Rough figures, taken from calculations and perturbed at random

We ran approximate hybrid DFT (HSE06) on substitutional B on the Ga site paired with substitutional As on the N site in GaN and found that its pairing energy for EF at midgap (positive = bound) is 0.64 eV.
We ran approximate hybrid DFT (HSE06) on N on O's site next to Ti on Zr's site in monoclinic ZrO2 (P21/c) (remark: N_O–Ti_Zr(+7) may not be converged; the host may rearrange around Ti_Zr(+2)) and found that its pairing energy for Fermi level at the host's own trapped hole's level (positive = bound) is 1.06 eV.
We ran approximate hybrid DFT (HSE06) on Cu in an interstitial position paired with substitutional Sc on the Hf site in m-HfO2 and found that its pairing energy for Sc_Hf′ + Cu_i• → (Sc_Hf–Cu_i)× (positive = bound) is 1.06 eV.